amorphous Si16Ga9S75 was studied in ML-HSE06 hybrid DFT (remark: a learned potential made the glass), where its estimated Eg excluding tail states equals 3.0 eV.
the CoGa3/CdS(10-10) contact was studied in ML-r²SCAN with HSE06 band edges (remark: this method failed a lab check), where its ΦBn equals 0.2 eV.
YPuNiPt in Pm-3m was studied in ML-r2SCAN meta-GGA, where its ħω_p equals 3.8 eV.
The silver–palladium anti-site defect pair in Pd5AgCl in P4/mmm (charge: 0) was studied in ML-r2SCAN meta-GGA, where its total energy change on exchanging the positions of two nearby atoms equals 0.2 eV.
a-HfO2 covered by crystalline V3TiN4, with 2 O/nm² at the interface was studied in ML-r2SCAN meta-GGA (remark: a learned potential made the glass; this method failed a lab check), where its effective metal work function equals 4.7 eV.
The zirconium–molybdenum anti-site defect pair in Zr2MoC3 in P6_3/mmc (charge: 0) was studied in ML-r2SCAN meta-GGA, where its total energy change on exchanging the positions of two nearby atoms equals 1.9 eV.
Within ML-r²SCAN+rVV10, glassy (ZrO2)0.46(TeO2)0.3(GeO2)0.24 (remark: a learned potential made the glass) is found to have a material density of 5.1 g/cm^3.
Within ML-r2SCAN meta-GGA, Nb5Ta4Zr in P4/mmm is found to have a ħω_p of 6.6 eV.
A neutral La vacancy in RbLa3Pt8 in R3m (La-rich) was studied in ML-r2SCAN meta-GGA, where its formation energy E_f equals 2.6 eV.
Ni_Li in lithium azide (LiN3) in C2/m was studied in ML-r²SCAN+rVV10 with HSE06 band edges (remark: further charges may be stable), where its transition level ε(0/-1) measured from the VBM equals 4.2 eV.
Within ML-r²SCAN with HSE06 band edges, La_Ba in Ba8P5At in I-4 (remark: further charges may be stable) is found to have a transition level ε(+1/0) measured from the VBM of 1.6 eV.
ZrN(100)/ML Sb2Te3 was studied in ML-r²SCAN+rVV10, where its energy per unit area to separate the interface into unrelaxed slabs equals 1.3 J/m2.